crystal & symmetry & case & functional & remark & result \\
\hline
SrCa2Ti2O7 & Cm & - & ML-r2SCAN meta-GGA & - & m_h 2.3 m_0 \\
Hg0.3125Zn0.6875S/GaAs0.6875Sb0.3125 (substrate: InP(001)) & - & - & ML-HSE06 + spin-orbit coupling & this method failed a lab check & conduction-band edge of GaAs0.6875Sb0.3125 above that of Hg0.3125Zn0.6875S 0.2 eV \\
Pm-3m LaPd3(111) on top of P4/nmm WO3(001) & - & - & ML-r2SCAN+rVV10 with HSE06 band edges & this method failed a lab check & n-type Schottky barrier -0.8 eV \\
BaPS & P21/c & V_Ba^0 defect, barium chemical potential at its upper limit & ML-r2SCAN meta-GGA & - & formation enthalpy 5.7 eV \\
Tl2ErSi2 & P4/nmm & Tl_Si–Si_Tl double antisite, charge: 0 & ML-r2SCAN meta-GGA & - & antisite pair formation energy (nearby sites) 0.6 eV \\
melt-quenched amorphous Ge0.89Ta0.11O1.03N0.69 & - & - & an ML model of a learned potential & - & volumetric mass density 4.5 g/cm³ \\
melt-quenched amorphous SnO2-ZnO-WO3-In2O3 (molar ratio 40.4:28.4:21.9:9.3) & - & - & ML-r2SCAN+rVV10 & a learned potential made the glass & volumetric mass density 6.6 g/cm³ \\
ordered BeSi0.5Ge0.5As2 & P2221 & - & ML-r2SCAN meta-GGA & - & lattice contribution to the thermal conductivity at room temperature (directional average, single isotope per element, r2SCAN + BTE) 57 W/m-K \\